compound & space group & functional & predicted band gap [eV] \\
\hline
ZnPb₂CaTe₂O₁₂ & No. 109 & ML-hybrid DFT (HSE06) & 1.46 \\